# Surrogate-model predictions for known or invented materials (not simulated directly)

Q: What does ML-r²SCAN give for MgPa2SiO8 [C2]?
A: The electron effective mass is 21.7 m₀.

Task: estimate the ML-HSE06 with spin-orbit coupling where it matters, over all directions result for orthorhombic Al35ZnAs21Se22 [Pnn2, orthorhombic].
Answer: electron effective mass 0.39 m₀

Q: What does ML-r²SCAN+rVV10 give for rhombohedral SrMgPBr [R-3m, rhombohedral]?
A: The electron effective mass is 0.49 m₀.

Q: What does ML-r²SCAN+rVV10 give for Ra2SnS4 [Pnma]?
A: The electron effective mass is 0.49 m₀.

Task: estimate the ML-r²SCAN+rVV10 result for tetragonal Mn2Au2F11 [P4_2/m, tetragonal].
Answer: electron effective mass 3.0 m₀

Task: estimate the ML-r²SCAN+rVV10 result for tetragonal H27C19N2Cl2O [I4_1/amd, tetragonal].
Answer: electron effective mass 8.7 m₀

Q: What does ML-r²SCAN+rVV10 give for NaBr2Cl [Pnma]?
A: The electron effective mass is 1.71 m₀.

Task: estimate the ML-r²SCAN+rVV10 result for MgSbS2Br [C2/m].
Answer: electron effective mass 0.44 m₀